# Estimates from a network trained on simulations for known or invented materials (not simulated directly)

We ran an ML model of a dielectric-dependent hybrid + spin-orbit coupling on β-Al0.75In0.25GaO3/β-Al1.25In0.25Ga0.5O3 on β-In0.25Ga1.75O3(−201) (remark: this method failed a lab check) and found that its valence band lineup (β-Al0.75In0.25GaO3 measured from β-Al1.25In0.25Ga0.5O3) is 0.18 eV. We ran ML-r2SCAN+rVV10 on amorphous Ta56B44 oxide (remark: a learned potential made the glass) and found that its tensile modulus is 72 GPa. We ran ML-r2SCAN+rVV10 on a (010)-oriented SrP2O6N2K6 surface [Cc] and found that its surface energy is 0.57 J/m2. When the Ru(Ca) alloy at 650 K is calculated with ML-r2SCAN, the grain boundary segregation free energy is -1.15 eV.